Machine-learning estimates for materials that may not exist

Q: What does ML-r2SCAN+rVV10 give for Al$_{8}$SiO$_{14}$ (No. 8)?
A: The predicted bandgap energy is 4.68 eV.

Task: estimate the ML-r²SCAN result for ZnMoTi$_{3}$(151) (No. 63).
Answer: surface formation energy 2.12 J/m²

Task: estimate the ML-r2SCAN+U result for MnCGeO$_{5}$ (No. 58) (remark: without LO-TO splitting).
Answer: highest phonon wavenumber at q = 0 (without LO–TO splitting) 1503 cm^-1

Task: estimate the ML-r2SCAN+rVV10 result for amorphous Ge$_{11}$Te$_{47}$Se$_{42}$ (at.%) (remark: a learned potential made the glass).
Answer: modulus of elasticity 16.6 GPa

Q: What does ML-r²SCAN give for the (131) surface of Sc6Ga6Se3S3F2 (C2/m)?
A: The surface formation energy is 0.49 J/m².

Q: What does ML-r²SCAN give for YTiLiIn (Pmmm)?
A: The elastic shear modulus is 36.6 GPa.

Task: estimate the ML-r2SCAN+rVV10 result for amorphous ZnO–In$_{2}$O$_{3}$–SnO$_{2}$ (57.5 mol% ZnO, 19.8 mol% In$_{2}$O$_{3}$, 22.8 mol% SnO$_{2}$) (remark: a learned potential made the glass).
Answer: density 6.35 g/cc

Task: estimate the ML-r2SCAN+rVV10 result for a neutral Se vacancy defect in GaCd$_{2}$KSe$_{4}$ (No. 121) (Se-rich).
Answer: formation energy 2.73 eV

Q: What does an ML model of the study of adsorption in HSE06 (starting from r2SCAN's structures) give for ordered AlSb$_{0.75}$P$_{0.25}$(111) (No. 62)?
A: The E$_{ads}$ of OH (HSE06) is -0.77 eV.

Q: What does ML-GW (G₀W₀@r2SCAN) give for Zn$_{2}$GeSe$_{3}$ (No. 9)?
A: The predicted bandgap energy is 2.10 eV.

Task: estimate the ML-r2SCAN, from the Fermi surface result for Pt$_{3}$LaGe$_{2}$ (No. 191).
Answer: ⟨ω$_{p}$⟩ 5.02 eV

Task: estimate the ML-r2SCAN+rVV10 with HSE06 band edges result for Fm-3m Co2MnSn(110) on P212121 SrGeO3(001) (remark: this method failed a lab check).
Answer: Schottky barrier to the conduction band 0.96 eV